Estimates, from a fitted model

# ML-estimated highest Γ-point phonon frequency [cm⁻¹]
BaMg(SiO3)2 | 1107
CdLi4P2 | 431
RhKEuC2 | 1150
Mg5Ca2S8O31 | 1261
GaY4Te3N3Cl15 | 862
Mn3V2Ga2Ag2O12 | 839
K2RbInCl6 | 308
KCo(SO4)2 | 1228
Hf7Sr2O16 | 800
RbH4BrO4 | 2537
GaPr3O | 328
AlHfS | 404
CoK6O4 | 509
HfN6 | 2279
CuK4Pb2Cl2O4 | 666
P63/mmc DyIn3C3 | 664